crystal & space group & theory & shear elastic modulus [GPa] \\
\hline
MgGa4V5 & P4/mmm & ML-r2SCAN meta-GGA & 63 \\
ZnGeBiAs & R3m & ML-r2SCAN+rVV10 & 20 \\
LaCuIrPd & P63/mmc & ML-r2SCAN meta-GGA & 40 \\
SrNdSi4 & I-4m2 & ML-r2SCAN meta-GGA & 47 \\
HfMn2V3O12 & P-1 & ML-r2SCAN+rVV10 & 42 \\
La2Co3AlY4 & P-4m2 & ML-r2SCAN meta-GGA & 21 \\
TiW2Sn & P4/nmm & ML-r2SCAN meta-GGA & 62 \\
Y4Ni3Ir & Pmm2 & ML-r2SCAN meta-GGA & 27 \\